# Properties predicted by machine learning for possibly hypothetical materials (not first-principles results)

With ML-r2SCAN with HSE06 band edges, we obtain for F on O's site in NaClO2 [P3m1] (in the growth that favours it most) (remark: further charges may be stable) a formation energy with the Fermi level at midgap of 1.0 eV.
With ML-r2SCAN with HSE06 band edges, we obtain for Cu on Sc's site in ScAlN2 [Pmc21] (in the growth that favours it most) (remark: further charges may be stable) a formation energy with the Fermi level at midgap of 2.3 eV.